Rough figures, taken from calculations and perturbed at random

Within approximate HSE06, Hf on La's site next to Hf on La's site in hexagonal La2O3 (remark: a level of Hf_La(0) may be missing) is found to have a charge-neutral pair binding energy of 0.53 eV.